# Output of a DFT surrogate for materials that may not exist

formula, space group, theory, E_surf [J/m²]
(20-21) Rh₂Al surface, "P6₃/mmc, No. 194", ML-r2SCAN+rVV10, 2.5
(11-1) Ba₂Si₄SbPd₅Rh surface, "P2/c, No. 13", ML-r²SCAN, 0.9
(010) CsSc(HPO₄)₂ surface, "P2₁/c, No. 14", ML-r²SCAN, 0.4
(001) Sc₅Cu₄Ag surface, "P4/mmm, No. 123", ML-r2SCAN+rVV10, 1.6